ML estimates for possibly hypothetical materials.

TaGa₆Ag [P4/mmm, #123]; ML-DFT (r2SCAN); cohesive energy with spin-orbit coupling 3.42 eV/atom
BaYZnPbO₃ [P2/c, #13]; ML-r2SCAN+rVV10; cohesive energy with spin-orbit coupling 5.03 eV/atom
YbPtSb [F-43m]; ML-DFT (r2SCAN); cohesive energy with spin-orbit coupling 4.45 eV/atom
MgHfIrPt [R3m, #160]; ML-DFT (r2SCAN); cohesive energy with spin-orbit coupling 5.73 eV/atom
CuInPoTe [I2₁2₁2₁, #24]; ML-r2SCAN+rVV10; cohesive energy with spin-orbit coupling 2.80 eV/atom
Be₂Sn₃GeBi₄N₂ [I4/mmm, #139]; ML-r2SCAN+rVV10; cohesive energy with spin-orbit coupling 3.29 eV/atom
Mg₁₂Zr₂VPd₇ [P4/mmm, #123]; ML-DFT (r2SCAN); cohesive energy with spin-orbit coupling 3.41 eV/atom
PdPt(CN)₆ [Fm-3m, #225]; ML-DFT (r2SCAN); cohesive energy with spin-orbit coupling 5.60 eV/atom
AgAsI₄ [C2/c, #15]; ML-r2SCAN+rVV10; cohesive energy with spin-orbit coupling 2.01 eV/atom
NiInClO6 [P42nm]; ML-DFT (r2SCAN); cohesive energy with spin-orbit coupling 3.46 eV/atom
Mg₈RuPt₂ [Immm, #71]; ML-DFT (r2SCAN); cohesive energy with spin-orbit coupling 3.10 eV/atom
Sr₂PtRuO₆ [C2/m, #12]; ML-DFT (r2SCAN); cohesive energy with spin-orbit coupling 5.07 eV/atom
Sr5Bi2Sb2 [Cmce]; ML-r2SCAN+rVV10; cohesive energy with spin-orbit coupling 3.32 eV/atom
HfZn₉Sn₂ [P4/mmm, #123]; ML-DFT (r2SCAN); cohesive energy with spin-orbit coupling 2.11 eV/atom
Sc₁₂Bi₈TeS₃ [Pm, #6]; ML-r2SCAN+rVV10; cohesive energy with spin-orbit coupling 4.41 eV/atom
Al₁₆Sb₃Ru₇Pt₃ [C2/m, #12]; ML-DFT (r2SCAN); cohesive energy with spin-orbit coupling 4.89 eV/atom
Y₂Co₅ZnB₂ [P4/mbm, #127]; ML-DFT (r2SCAN); cohesive energy with spin-orbit coupling 4.78 eV/atom
Sb2O2(SiO3) [Cm]; ML-r2SCAN+rVV10; cohesive energy with spin-orbit coupling 4.99 eV/atom
La₂CoRu₃ [R-3m, #166]; ML-DFT (r2SCAN); cohesive energy with spin-orbit coupling 5.24 eV/atom
Se₃Au₄Ga₄ [P-1, #2]; ML-DFT (r2SCAN); cohesive energy with spin-orbit coupling 3.26 eV/atom
Lu2O2Te [P63/mmc]; ML-DFT (r2SCAN); cohesive energy with spin-orbit coupling 6.28 eV/atom
Nb₂Mo₃Al₄ [Fmmm, #69]; ML-DFT (r2SCAN); cohesive energy with spin-orbit coupling 5.12 eV/atom
Ba₂₁Sr₂CuSb₃Pt₁₃ [P-4m2, #115]; ML-DFT (r2SCAN); cohesive energy with spin-orbit coupling 3.95 eV/atom
La₆Mn₆Al₆Au₅ [R3m, #160]; ML-DFT (r2SCAN); cohesive energy with spin-orbit coupling 4.08 eV/atom